Neural-network predictions for possibly hypothetical materials:

LaAlF6 (R-3) was studied in ML-DFT-HSE06, where its predicted VBM–CBM gap equals 9.70 eV.
Cs2K2HgSb2 (#166) was studied in ML-DFT-HSE06, where its predicted VBM–CBM gap equals 1.41 eV.
Sc16Ge15CuO56 (#166) was studied in ML-DFT-HSE06, where its predicted VBM–CBM gap equals 1.30 eV.
Within ML-DFT-HSE06, C14N4Cl4F6 (P-1) is found to have a predicted VBM–CBM gap of 2.52 eV.
Hf18H20Cl6N2O2Ti (P-1) was studied in ML-DFT-HSE06, where its predicted VBM–CBM gap equals 0.06 eV.
Within ML-DFT-HSE06, Mg2OBr2 (P-3c1) is found to have a predicted VBM–CBM gap of 5.13 eV.
Within ML-DFT-HSE06, CoGeNiO4 (#74) is found to have a predicted VBM–CBM gap of 3.07 eV.
Within ML-DFT-HSE06, Sr2AgInSb2H2 (#115) is found to have a predicted VBM–CBM gap of 0.87 eV.
Within ML-DFT-HSE06, NiTiTe4 (#125) is found to have a predicted VBM–CBM gap of 0.00 eV.
Within ML-DFT-HSE06, Al4GaN5 (#36) is found to have a predicted VBM–CBM gap of 5.03 eV.
Within ML-DFT-HSE06, LaV3Se9 (#20) is found to have a predicted VBM–CBM gap of 0.91 eV.
Within ML-DD-r²SCANH with spin-orbit coupling, Th3Mo8SiO32 (#60) is found to have a predicted VBM–CBM gap of 6.47 eV.